A machine-learned model estimated all of the following values to approximate the stated functional; they are not calculations or measurements. Some random noise has been added.

For the interfacial segregation energy (energy at the preferred interface site, taking the semiconductor interior as zero) of Al occupying one Si site placed at the rhodium (fcc)-on-silicon (111) interface (remark: an idealized interface), surrogate r²SCAN yields about -1.6 eV.
For a system consisting of platinum (001) deposited over 6.9 atoms of B per square nanometre on disilicon dinitride oxide (110) (sinoite type) (remark: this method failed its lab check), the surrogate r2SCAN+rVV10 relaxed work of separation is 2.27 J/m^2.
The surrogate HSE number for the binding energy (positive if they attract) (between neutral defects) of a pair made of a vanadium-for-Ge substitution and a Na interstitial defect in zinc-blende SiGe (F$\bar{4}$3m, No. 216, chemically ordered alloy) is about 0.90 eV.
The table lists the surrogate r2SCAN+rVV10 relaxed separation energy per unit area for lithium niobate (11-20) (lithium niobate type) covered first with 0.33 ML of C and then with tin (100) (remark: this method failed a lab check: a work of adhesion's change between two substrates) as about 0.6 J/m^2.
[surrogate HSE] The binding energy (positive if they attract) (between neutral defects) for the (Cd(Si) + C(Si)) complex in diamond cubic silicon (Fd-3m, No. 227) is about 0.84 eV.
Question: For the Br<sub>Si</sub>–Ni<sub>i</sub> complex in Si, what is the pairing energy (neutral pair from neutral constituents, positive = bound) in surrogate HSE? Answer: 1.3 eV.
